{"compound": "monolayer PtSe₂ supported on NbS₂", "method": "ML-r2SCAN+rVV10 with HSE06 band edges", "remark": "this method failed a lab check", "n-SBH [eV]": 1.56}
{"compound": "monolayer PtSe2 on ZrSiTe", "method": "ML-r2SCAN+rVV10 with HSE06 band edges", "remark": "this method failed a lab check", "n-SBH [eV]": 0.95}
{"compound": "monolayer phosphorene supported on Cu (111)", "method": "ML-r2SCAN+rVV10 with HSE06 band edges", "remark": "this method failed a lab check", "n-SBH [eV]": 0.46}
{"compound": "monolayer MoSi2N4 on Pt(110)", "method": "ML-r2SCAN+rVV10 with HSE06 band edges", "remark": "this method failed a lab check", "n-SBH [eV]": 0.45}
{"compound": "monolayer SnS supported on VN (100)", "method": "ML-r2SCAN+rVV10 with HSE06 band edges", "remark": "this method failed a lab check", "n-SBH [eV]": 0.60}
{"compound": "monolayer PdSe₂ supported on Cu (111)", "method": "ML-r2SCAN+rVV10 with HSE06 band edges", "remark": "this method failed a lab check", "n-SBH [eV]": 0.91}
{"compound": "monolayer WS₂ supported on ZrTe₂", "method": "ML-r2SCAN+rVV10 with HSE06 band edges", "remark": "this method failed a lab check", "n-SBH [eV]": 1.19}
{"compound": "monolayer ZrNCl supported on Cd (10-10)", "method": "ML-r2SCAN+rVV10 with HSE06 band edges", "remark": "this method failed a lab check", "n-SBH [eV]": 0.16}
{"compound": "monolayer BiOCl supported on Pd (110)", "method": "ML-r2SCAN+rVV10 with HSE06 band edges", "remark": "this method failed a lab check", "n-SBH [eV]": 0.01}
{"compound": "monolayer α-In₂Se₃ (octahedral In down) supported on graphite", "method": "ML-r2SCAN+rVV10 with HSE06 band edges", "remark": "this method failed a lab check", "n-SBH [eV]": -0.17}
{"compound": "monolayer InSe supported on TaC (100)", "method": "ML-r2SCAN+rVV10 with HSE06 band edges", "remark": "this method failed a lab check", "n-SBH [eV]": -0.01}
{"compound": "monolayer InSe on NbN(100)", "method": "ML-r2SCAN+rVV10 with HSE06 band edges", "remark": "this method failed a lab check", "n-SBH [eV]": 0.27}